Surrogate-model predictions

Within estimated r²SCAN+rVV10, Rh (111) on a Mo-terminated A15-structured Mo₃Si (110) substrate (remark: this method has passed no lab check, and failed one on pairs that react) is found to have a work of separation of 5.16 J/m².
Fe (110) on a Zr-terminated orthorhombic perovskite-structured SrZrO₃ (010) substrate was studied in estimated r²SCAN+rVV10 (remark: this method failed a lab check: a work of adhesion's change between two substrates), where its work of separation equals 1.71 J/m².
a hexagonal LiPd (101̄0)/ε-Ni₃N (101̄1) junction was studied in estimated r²SCAN+rVV10, where its work of separation equals 3.58 J/m².
Au (001) on a HfO₂ (110) (polar orthorhombic hafnia type) substrate was studied in estimated r²SCAN+rVV10 (remark: this method failed a lab check: a work of adhesion's change between two substrates), where its work of separation equals 1.12 J/m².
a bct In (110)/trigonal BiPO₄ (101̄0) junction was studied in estimated r²SCAN+rVV10 (remark: this method failed a lab check: work of separation), where its work of separation equals 0.57 J/m².
Within estimated r²SCAN+rVV10, La (001) on a rutile-structured IrO₂ (110) substrate (remark: this method has passed no lab check, and failed one on pairs that react) is found to have a work of separation of 5.18 J/m².
Within estimated r²SCAN+rVV10, a hexagonal Pm (0001)/trigonal PtSe₂ (0001) junction is found to have a work of separation of 2.51 J/m².
an orthorhombic Ir₃Si₄ (100)/orthorhombic CuSbS₂ (001) junction was studied in estimated r²SCAN+rVV10 (remark: this method failed a lab check: work of separation), where its work of separation equals 2.07 J/m².
Fd-3m LiZn(110) on Fd-3m Si(110) was studied in estimated r²SCAN+rVV10 (remark: this method failed a lab check: work of separation), where its work of separation equals 2.16 J/m².
Zr (0001) on a rock salt-structured KBr (110) substrate was studied in estimated r²SCAN+rVV10 (remark: this method failed a lab check: a work of adhesion's change between two substrates), where its work of separation equals 0.73 J/m².
Within estimated r²SCAN+rVV10, a tetragonal CoPt (101)/cubic PdCu₃ (111) junction is found to have a work of separation of 3.83 J/m².
a t-ZrO₂ (101)/orthorhombic BaCO₃ (001) junction was studied in estimated r²SCAN+rVV10, where its work of separation equals 0.41 J/m².
an orthorhombic Pd₂B (010)/cubic InP (100) junction was studied in estimated r²SCAN+rVV10 (remark: this method failed a lab check: work of separation), where its work of separation equals 1.74 J/m².
a tetragonal Ni₃P (100)/rhombohedral Zr₃O (112̄3) junction was studied in estimated r²SCAN+rVV10, where its work of separation equals 4.03 J/m².
a β-Mn-type Mo₃Al₂C (110)/tetragonal Ti₂N (111) junction was studied in estimated r²SCAN+rVV10, where its work of separation equals 4.03 J/m².
a trigonal SiTe₂ (011̄1)/orthorhombic CaBr₂ (100) junction was studied in estimated r²SCAN+rVV10 (remark: this method failed a lab check: work of separation), where its work of separation equals 0.18 J/m².